{"formula": "PuI2", "sg": "P6_3mc", "xc": "ML-r2SCAN+rVV10", "reflectance (650 nm) [%]": 14.9}
{"formula": "CaRhPtGa2", "sg": "P4/nmm", "xc": "ML-DFT (r2SCAN)", "colour CIELAB (L*)": 82.9}
{"formula": "Bi6GeTe10", "sg": "R-3m", "xc": "ML-r2SCAN+rVV10", "elastic constant (C33) [GPa]": 33}
{"formula": "Rb3Tl3SrBr8", "sg": "R-3m", "xc": "ML-r2SCAN + SOC", "valence spin splitting coefficient α [eV Å]": 0.0000}